ML estimates for materials that may not exist.

[ML-r²SCAN] InBO₃ (010) (Pmc2₁), from the bulk band edges: VBM depth below vacuum = 8.09 eV
[ML-r²SCAN+rVV10] Y₃Au₃Bi₄ (100) (I-43d), from the bulk band edges: VBM depth below vacuum = 4.49 eV
[ML-HSE] LiCu₃AlSbO₆ (20-1) (C2), from the bulk band edges: VBM depth below vacuum = 5.80 eV
[ML-r²SCAN] Mg2CdO3 (P-3m1), (10-11) surface, from the bulk band edges: VBM depth below vacuum = 5.21 eV
[ML-HSE] Sr3As2O (Pbam), (010) surface, from the bulk band edges: VBM depth below vacuum = 1.92 eV
[ML-r²SCAN] CaAu₄O₇ (001) (C2/c), from the bulk band edges: VBM depth below vacuum = 6.66 eV
[ML-r²SCAN] Sc3InS6 (R3), (11-20) surface, from the bulk band edges: VBM depth below vacuum = 6.70 eV
[ML-HSE] Hg₅O₄S (010) (Imm2), from the bulk band edges: VBM depth below vacuum = 6.16 eV
[ML-HSE] SrIn₂N₂ (11-20) (R-3m), from the bulk band edges: VBM depth below vacuum = 3.59 eV
[ML-HSE] BaTiO₃ (10-14) (R-3c), from the bulk band edges: VBM depth below vacuum = 6.78 eV
[ML-HSE] BaYZn3GaO7 (P63mc), (11-20) surface, from the bulk band edges: VBM depth below vacuum = 6.88 eV
[ML-HSE] TiSi₂O₆ (010) (P-1), from the bulk band edges: VBM depth below vacuum = 9.19 eV